Estimated by a model fitted to DFT

ferroelectric orthorhombic HfO2, O vacancy directly beside the Li_Hf substitutional defect / ML-estimated HSE06 (remark: shallow levels aren't counted) / -2/-3 thermodynamic level (from VBM) 5.02 eV
wurtzite GaN, O on N's site next to interstitial Be / ML-estimated HSE06 (remark: shallow levels aren't counted) / (+3/+1) level measured from the valence band maximum 2.56 eV
c-Si, one Pt atom in place of a host Si atom paired with Be on the Si sublattice at nearest-neighbour distance / estimated HSE06 / binding energy associated with Be_Si(-2) + Pt_Si(+2) → Be_Si–Pt_Si(0) 1.93 eV
α-Al2O3 (space group R-3c), Cl at an interstitial site and a single Ga atom replacing Al side by side / estimated HSE06 / binding energy evaluated at mid-gap 0.21 eV
4H-SiC, Cl_C-F_C pair / ML-predicted HSE06 (remark: shallow levels aren't counted) / 0/-1 ionization level above the VBM 2.91 eV
α-quartz SiO2, complex of one Y atom in place of a host Si atom and the F_i defect at nearest-neighbour separation / ML-HSE06 (remark: shallow levels aren't counted) / +1/0 thermodynamic level below the CBM 6.8 eV
diamond-cubic Ge (space group Fd-3m), Pt_Ge substitutional defect immediately neighbouring the As-on-Ge substitution / estimated HSE06 / binding energy (positive if they attract) (As_Ge(+1) + Pt_Ge(0) → As_Ge–Pt_Ge(+1)) 0.41 eV